crystal; symmetry; functional; static ε_r
C10H6CuN4NiO4; P4_2/mmc; ML-r2SCAN+U+rVV10 and HSE06; 3.96